TaTiPbRbS$_{6}$ in P2$_{1}$/m, H interstitial, Δμ at the growth limit of lowest defect ΔH$_{f}$ by ML-r2SCAN+rVV10 with HSE06 band edges (remark: further charges may be stable) => E$_{form}$ at the VBM (q = -1) 2.69 eV
ScIrSn in F-43m, interstitial H, in the growth that favours it most by ML-r2SCAN with HSE06 band edges (remark: further charges may be stable) => E$_{form}$ at the VBM (q = -1) 2.14 eV
Cs3ZnH5 in I4/mcm, copper interstitial, at the chemical potential limit most favorable to the defect by ML-r2SCAN with HSE06 band edges (remark: further charges may be stable) => E$_{form}$ at the VBM (q = -1) 5.45 eV
NdSiBO5 in P31, B on Si's site, in the growth that favours it most by ML-r2SCAN with HSE06 band edges (remark: further charges may be stable) => E$_{form}$ at the VBM (q = -1) 3.11 eV
GaZn$_{2}$AgTe$_{4}$ in I$\bar{4}$2m, Mg-for-Ga substitution, Δμ at the growth limit of lowest defect ΔH$_{f}$ by ML-r2SCAN+rVV10 with HSE06 band edges (remark: further charges may be stable) => E$_{form}$ at the VBM (q = -1) 0.94 eV
aluminium oxide in R$\bar{3}$c, Gd-for-Al substitution, Δμ at the growth limit of lowest defect ΔH$_{f}$ by ML-r2SCAN with HSE06 band edges (remark: further charges may be stable) => E$_{form}$ at the VBM (q = -1) 11.13 eV
TiAs2O7 in C2/c, F on O's site, in the growth that favours it most by ML-r2SCAN with HSE06 band edges (remark: further charges may be stable) => E$_{form}$ at the VBM (q = -1) 4.56 eV
Sr$_{3}$SeO$_{5}$ in P2$_{1}$, N-for-Se substitution, Δμ at the growth limit of lowest defect ΔH$_{f}$ by ML-r2SCAN with HSE06 band edges (remark: further charges may be stable) => E$_{form}$ at the VBM (q = -1) 4.97 eV